Estimates for ideal, clean interfaces

Task: estimate the surrogate r2SCAN+rVV10 result for cubic Ir<sub>3</sub>Ge<sub>7</sub>(110)/cubic NiAl(110).
Answer: work of separation 2.75 J/m²

Q: What does surrogate r2SCAN+rVV10 give for Pb(001) on HfO2(210) (polar orthorhombic hafnia structure) (remark: this method failed a lab check: a work of adhesion's change between two substrates)?
A: The work of separation is 0.63 J/m².